Estimates for ideal, clean interfaces

- Zr₂Se (010) covered by TiSe₂ (0001): estimated r2SCAN+rVV10 W_sep 2 J/m2
- P213 PtAl(100) on I4/mmm TiAl3(001): estimated r2SCAN+rVV10 W_sep 3.1 J/m2
- Y₅Si₃ (0001) covered by Bi₄Se₃ (0001): estimated r2SCAN+rVV10 W_sep 2.6 J/m2
- Os (0001) on top of LaB₆ (111): estimated r2SCAN+rVV10 (remark: this method has passed no lab check, and failed one on pairs that react) W_sep 3.2 J/m2
- MgAs₄ (100) covered by GaP (100): estimated r2SCAN+rVV10 W_sep 1.2 J/m2
- Ti₃SiC₂ (0001) covered by Co₂MnSi (110): estimated r2SCAN+rVV10 W_sep 4.6 J/m2
- ZnSe (100) covered by LaRu₂ (100): estimated r2SCAN+rVV10 (remark: this method failed a lab check: work of separation) W_sep 2.3 J/m2
- KMgH₃ (110) covered by RuIn₃ (101): estimated r2SCAN+rVV10 W_sep 1.2 J/m2
- Os (0001) on top of tetragonal zirconia-type ZrO₂ (001): estimated r2SCAN+rVV10 (remark: this method failed a lab check: a work of adhesion's change between two substrates) W_sep 1.6 J/m2
- BeSe (110) covered by TiO₂ (112) [I4₁/amd]: estimated r2SCAN+rVV10 W_sep 1.1 J/m2
- ScAlN₂ (110) [wurtzite (10-10)] covered by PaIr₃ (110): estimated r2SCAN+rVV10 (remark: this method failed a lab check: work of separation) W_sep 3.1 J/m2
- fcc Co (100) covered by LuS (100): estimated r2SCAN+rVV10 W_sep 2.2 J/m2
- rhombohedral CuAlO₂ (011̄2) covered by InN (112̄0): estimated r2SCAN+rVV10 W_sep 1.3 J/m2
- C2/m NbTe2(20-1) on Fm-3m CdF2(111): estimated r2SCAN+rVV10 (remark: this method failed a lab check: work of separation) W_sep 0.4 J/m2
- F-43m BN(100) on Pnma GeS(001): estimated r2SCAN+rVV10 W_sep 2 J/m2
- AlGaAs₂ (001) [zincblende (100)] covered by PtSn₂ (111): estimated r2SCAN+rVV10 (remark: this method failed a lab check: work of separation) W_sep 1 J/m2